Output of a DFT surrogate for real and hypothetical materials (not first-principles results).

Calculations on amorphous Si0.9Ga0.1O1.42N0.35 on a gallium nitride substrate with ML-r2SCAN with hybrid band edges (remark: a learned potential made the glass; this method failed a lab check) yield a conduction-edge offset (Si0.9Ga0.1O1.42N0.35 relative to GaN) of 3.23 eV. With ML-r2SCAN with hybrid band edges, we obtain for amorphous TaHoO4 on a gallium nitride substrate (remark: a learned potential made the glass; this method failed a lab check; 4f levels left out) a conduction-edge offset (TaHoO4 relative to GaN) of 1.61 eV.